Please note that all values here are machine-learned estimates of the indicated method's results, not actual calculations or measurements. Some random noise has been added.

If you need the neutral-state binding energy for a pair of adjacent defects in WSe2 (P63/mmc) comprising the Zr_i defect and substitutional Mo on the W site, ML-predicted HSE06 gives about 1.4 eV.
The interstitial binding energy (relative to the existing neutral cluster and a distant neutral interstitial, positive if bound) obtained with ML-predicted HSE06 for a vacancy decorated with two Sn on adjacent substitutional sites in silicon with interstitial Ta attached is 2.42 eV.
For BN (P63/mmc) with the Ti-on-B substitution sitting right next to a vacancy on the B sublattice, the binding energy (separated minus paired, all defects neutral) at the ML-predicted HSE06 level of theory is 6.2 eV.
Property: pairwise binding energy; system: a defect pair in Ge (Fd-3m) with In on a host lattice site next to the As-on-Ge substitution (remark: all defects neutral); ML-predicted HSE06 value: about 1.4 eV.
System: Ru-ended caesium chloride-type RuSi(111) coated with CuAu(101), with B at an areal density of 3.9 nm^-2 at the boundary (remark: this method has passed no lab check, and failed one on pairs that react); functional: ML-predicted r2SCAN+rVV10; relaxed separation work (lower of the values for leaving the impurity on the film or on the substrate): about 2.7 J/m².
Turning to In0.5Ga0.5As, with In and Ga in alternate (001) planes (the real alloy is mostly random) with one Au atom in place of a host In atom sitting right next to Sb at a site normally held by As, the ML-predicted HSE06 pair stabilization energy (energy saved by combining two neutral defects into a neutral complex) amounts to 0.5 eV.
Applied to the nearest-neighbour pair of Mg at a site normally held by Mo and an adsorbed Ti atom in monolayer MoSe2, ML-predicted HSE06 gives the neutral binding energy (referenced to the two isolated neutral defects, positive if pairing is favoured) as about 3.00 eV.
For zinc-blende CdTe with a single Na interstitial sitting right next to one H atom in place of a host Te atom (remark: all defects neutral), we find the ML-predicted HSE06 pair binding energy to be 0.9 eV.
What does ML-predicted HSE06 give for the pair binding strength (energy by which the neutral pair lies below its separate neutral constituents) of a complex of Sc substituting for Ga and an extra N atom between lattice sites at nearest-neighbour separation in zinc-blende GaAs? 1.9 eV.
For an interstitial Ni atom where Ti (hcp) meets Si(001) (remark: an idealized interface), ML-predicted r2SCAN gives the interfacial segregation energy (energy at the preferred interface site, taking the semiconductor interior as zero) as about -1.9 eV.
Q: What is the ML-predicted HSE06 pairing energy (isolated neutral defects minus neutral pair, positive if bound) for Be at a site normally held by Zr paired with a single F interstitial at nearest-neighbour distance in zircon, ZrSiO4? A: 1.94 eV.
Modelling the defect in Si made by adding an interstitial Zr atom to a cluster of three Be substituted next to a vacancy with ML-predicted HSE06, one finds that the trap binding energy (last interstitial only, all species neutral, positive if trapped) is about 2.9 eV.
The ML-predicted HSE06 defect binding energy (pair and separate parts all uncharged, positive means bound) for a substitutional Cd atom directly beside the S_Ge substitutional defect in Ge (Fd-3m) is 2.4 eV.
